ErPt3 on top of CdSe (0001) by ML-r²SCAN -> energy per unit interface area 0.38 J/m^2
ZrSi on GaN(10-10) by ML-r²SCAN -> energy per unit interface area 1.02 J/m^2
TiB2 on top of GaN (10-10) by ML-r²SCAN -> energy per unit interface area 2.11 J/m^2
PtSn4 on top of 6H-SiC (000-1) by ML-r²SCAN -> energy per unit interface area 1.58 J/m^2
CuZn on top of Si (001), with Pt segregated at the interface by ML-r²SCAN -> energy per unit interface area 0.59 J/m^2
HfMo2 on GaP(001) by ML-r²SCAN -> energy per unit interface area 0.14 J/m^2
Mo3S4 on top of ZnO (000-1) by ML-r²SCAN -> energy per unit interface area 1.06 J/m^2
LaPt5 on top of ZnO (10-10) by ML-r²SCAN -> energy per unit interface area 0.34 J/m^2
VAu2 on top of 6H-SiC (0001) by ML-r²SCAN -> energy per unit interface area 1.28 J/m^2
TiIr3 on α-Ga2O3(0001) by ML-r²SCAN -> energy per unit interface area 1.03 J/m^2
TiCu on top of diamond (001) by ML-r²SCAN -> energy per unit interface area 2.46 J/m^2
YCu2 on CdS(000-1) by ML-r²SCAN -> energy per unit interface area -1.85 J/m^2
NbC on top of Si (111), with Te segregated at the interface by ML-r²SCAN -> energy per unit interface area 0.96 J/m^2
TaB2 on top of AlN (000-1) by ML-r²SCAN -> energy per unit interface area 1.58 J/m^2
ScNi2 on InGaP2(001) by ML-r²SCAN -> energy per unit interface area -0.41 J/m^2
Sc2Pt on top of Ga2AsSb (110) by ML-r²SCAN -> energy per unit interface area -0.33 J/m^2